Surrogate-model predictions

Si, complex formed by a substitutional arsenic dopant and a lithium interstitial
functional: ML-estimated HSE
pair binding energy ((As_Si–Liᵢ)[0] formed from As_Si[+1] + Liᵢ[+1] + 2 e⁻, isolated defects minus complex): 0.04 eV

2H-WS₂ [P6₃/mmc, hexagonal], complex formed by nitrogen on the sulfur site and zinc on the tungsten site
functional: ML-predicted HSE
pair binding energy (neutral pair from neutral constituents, isolated defects minus complex): 0.21 eV

3C-SiC, complex formed by tin on the silicon site and a carbon interstitial
functional: estimated HSE
pair binding energy (EF at the VBM, isolated defects minus complex): 0.02 eV

cubic BAs [F-43m], Mg on B's site next to P on As's site
functional: ML-HSE
pair binding energy (neutral pair from neutral constituents, isolated defects minus complex): 0.45 eV

monoclinic hafnium zirconium oxide HfZrO₄ [Pc, monoclinic], complex formed by calcium on the hafnium site and magnesium on the zirconium site, ordered alloy
functional: ML-HSE
pair binding energy ((Ca_Hf–Mg_Zr)[-4] formed from Ca_Hf[-2] + Mg_Zr[-2], isolated defects minus complex): -0.54 eV

monoclinic Ga₂O₃, complex formed by nitrogen on the oxygen site and a carbon interstitial
functional: ML-HSE
pair binding energy ((N_O–Cᵢ)[+3] formed from N_O[+1] + Cᵢ[+2], isolated defects minus complex): 0.34 eV

wurtzite GaN [P63mc], Na on Ga's site next to P on N's site
functional: estimated HSE
pair binding energy (EF at midgap, isolated defects minus complex): 0.04 eV

wurtzite ZnO [P63mc], vacancy of Zn next to interstitial Li
functional: ML-predicted HSE
pair binding energy (neutral pair from neutral constituents, isolated defects minus complex): 3.62 eV

wurtzite AlN [P63mc], Fe on Al's site next to Re on Al's site
functional: ML-estimated HSE
pair binding energy ((Fe_Al–Re_Al)[+1] formed from Fe_Al[0] + Re_Al[+1], isolated defects minus complex): 0.41 eV

gallium antimonide GaSb, complex formed by tellurium on the antimony site and a cobalt interstitial
functional: estimated HSE
pair binding energy (neutral pair from neutral constituents, isolated defects minus complex): 0 eV

indium phosphide InP, complex formed by germanium on the indium site and tungsten on the indium site
functional: ML-HSE
pair binding energy ((Ge_In–W_In)[+2] formed from Ge_In[+1] + W_In[+1], isolated defects minus complex): -0.22 eV

Si2N2O [Cmc21], As on O's site next to C on O's site
functional: estimated HSE
pair binding energy ((As_O–C_O)[+1] formed from As_O[+1] + C_O[0], isolated defects minus complex): 1.86 eV

low quartz (SiO₂), complex formed by hafnium on the silicon site and a carbon interstitial
functional: surrogate HSE
pair binding energy (neutral pair from neutral constituents, isolated defects minus complex): 0.7 eV

monoclinic HfO₂, complex formed by silver on the hafnium site and barium on the hafnium site
functional: estimated HSE
pair binding energy ((Ag_Hf–Ba_Hf)[-4] formed from Ag_Hf[-2] + Ba_Hf[-2], isolated defects minus complex): 0.11 eV

beta-Si₃N₄, complex formed by hafnium on the silicon site and a silicon vacancy
functional: ML-estimated HSE
pair binding energy ((Hf_Si–V_Si)[-2] formed from Hf_Si[0] + V_Si[-2], isolated defects minus complex): 1.35 eV

aluminum arsenide AlAs, complex formed by beryllium on the aluminum site and a fluorine interstitial
functional: ML-predicted HSE
pair binding energy ((Be_Al–Fᵢ)[-2] formed from Be_Al[-1] + Fᵢ[-1], isolated defects minus complex): -0.41 eV

θ-Al₂O₃, complex formed by cadmium on the aluminum site and a chromium interstitial
functional: ML-predicted HSE
pair binding energy (neutral pair from neutral constituents, isolated defects minus complex): 4.82 eV

Ge, complex formed by a substitutional sulfur dopant and a substitutional zinc dopant
functional: ML-HSE
pair binding energy (neutral pair from neutral constituents, isolated defects minus complex): 2.47 eV

monoclinic ZrO₂ [P2₁/c, monoclinic], complex formed by strontium on the zirconium site and zinc on the zirconium site
functional: estimated HSE
pair binding energy ((Sr_Zr–Zn_Zr)[0] formed from Sr_Zr[0] + Zn_Zr[0], isolated defects minus complex): 1.42 eV

rutile TiO₂ [P4₂/mnm, tetragonal], complex formed by arsenic on the oxygen site and a chromium interstitial
functional: ML-HSE
pair binding energy ((As_O–Crᵢ)[+5] formed from As_O[+3] + Crᵢ[+2], isolated defects minus complex): 0.28 eV

cubic Y₂O₃, complex formed by carbon on the oxygen site and hafnium on the yttrium site
functional: ML-HSE
pair binding energy ((C_O–Hf_Y)[0] formed from C_O[-1] + Hf_Y[+1], isolated defects minus complex): 0.87 eV

gallium phosphide GaP, complex formed by a copper interstitial and an oxygen interstitial
functional: surrogate HSE
pair binding energy ((Cuᵢ–Oᵢ)[+1] formed from Cuᵢ[+1] + Oᵢ[0], isolated defects minus complex): 0.28 eV

zincblende SiGe [F4̄3m, cubic], complex formed by a fluorine interstitial and an oxygen interstitial, ordered alloy
functional: ML-estimated HSE
pair binding energy ((Fᵢ–Oᵢ)[+1] formed from Fᵢ[+1] + Oᵢ[0], isolated defects minus complex): 0.53 eV

rhombohedral LaAlO₃, complex formed by phosphorus on the oxygen site and an aluminum vacancy
functional: ML-estimated HSE
pair binding energy ((P_O–V_Al)[0] formed from P_O[+3] + V_Al[-3], isolated defects minus complex): 3.7 eV